Machine-learning estimates, not calculations

Calculations on the nearest-neighbour configuration of one Cu atom in an interstitial position and one O atom in an interstitial position in 4H-SiC (space group P63mc) with ML-estimated HSE06 (remark: shallow levels aren't counted) yield a thermodynamic charge transition level (+1/-1) from the valence band of 2.14 eV.
With surrogate HSE06, we obtain for a Fe_Al substitution beside Fe substituting for Al in corundum (Al2O3) a binding energy associated with Fe_Al(-2) + Fe_Al(-1) → Fe_Al–Fe_Al(-3) of -0.38 eV.
With ML-predicted HSE06, we obtain for the C_Hf-Si_Hf complex in monoclinic HfO2 (space group P21/c) a binding energy when E_F lies at the host's own trapped hole's level of 0.97 eV.
With ML-estimated HSE06, we obtain for an interstitial C atom as a nearest neighbour of substitutional Sn on the Zr site in monoclinic ZrO2 a binding energy (attraction positive) for Sn_Zr(0) + C_i(-2) → Sn_Zr–C_i(-2) of 0.58 eV.